Within ML-r2SCAN+rVV10, a single As ↔ Sb site swap in AsO3Sb (space group No. 62) (charge: 0) is found to have an E_f (close antisite pair) of 0.77 eV.

A single Al ↔ Si site swap in Al2O5Si (space group No. 2) (charge: 0) was studied in ML-r2SCAN, where its E_f (close antisite pair) equals 1.59 eV.

Within ML-r2SCAN+U, a single O ↔ Ni site swap in Ca3Fe5Ni27O36 (space group No. 146) (charge: 0) is found to have an E_f (close antisite pair) of 4.50 eV.

Within ML-r2SCAN, a single Hf ↔ Ti site swap in C8HfTi7 (space group No. 225) (charge: 0) is found to have an E_f (close antisite pair) of 0.03 eV.

Within ML-r2SCAN+rVV10, a single Li ↔ O site swap in C14H12TlLi5O8 (space group No. 41) (charge: 0) is found to have an E_f (close antisite pair) of 2.61 eV.

A single Pd ↔ Sc site swap in Pd3Sc (space group No. 221) (charge: 0) was studied in ML-r2SCAN, where its E_f (close antisite pair) equals 2.10 eV.

A single Co ↔ S site swap in Co2La8S (space group No. 12) (charge: 0) was studied in ML-r2SCAN, where its E_f (close antisite pair) equals 0.74 eV.

Within ML-r2SCAN, a single Er ↔ La site swap in ErLaP4Sm2 (space group No. 10) (charge: 0) is found to have an E_f (close antisite pair) of 0.04 eV.